Formula	Symmetry	Functional	Result
O$_4$RaZn$_3$	P3$_1$21, #152	ML-r²SCAN	average LO phonon energy 47.9 meV
hexagonal Sc$_2$O$_2$S(0001) on a tetragonal SnO$_2$(100) substrate	-	ML-r2SCAN+rVV10	minimum interfacial distance 2.04 Å
I$_4$PbSr	P2/m, #10	ML-r2SCAN+rVV10	m$_e$* along c 1.13 m_e
Fe$_8$W$_4$Y	I4/mmm, #139	ML-r²SCAN	spin polarization of the current 7 %
Au$_2$Pd$_2$Sb$_2$Sc$_9$Zn$_3$	P4mm, #99	ML-r²SCAN	net spin moment 0.001 μB/atom
Al$_{16}$Cu$_{12}$Ir$_8$La$_2$Sr	P2$_1$/m, #11	ML-r²SCAN	C$_{33}$ 224 GPa
Cl$_7$InK$_2$Mn$_2$	P1, #1	ML-r2SCAN+rVV10 shifted to the HSE06 gap	constringence 26.0
BaGaRh	P$\bar{6}$2m, #189	ML-r²SCAN	Im ε$_{inter}$ at ħω = 2 eV 17.0
FrNaMn2P2	P4mm	ML-r2SCAN+rVV10	cell volume per atom 23.4 A^3/atom
HfPd$_9$Sn$_2$	P4/mmm, #123	ML-r²SCAN	mean sound speed 2.72 km/s
BIn$_4$O$_{12}$Y$_3$	P$\bar{1}$, #2	ML-r2SCAN shifted to the HSE06 gap	direct-transition absorption coefficient α(589 nm) 0.0 per μm
GdS$_{12}$Sc$_7$	P$\bar{3}$m1, #164	ML-r²SCAN	first-order pressure coefficient of the electronic gap -25 meV/GPa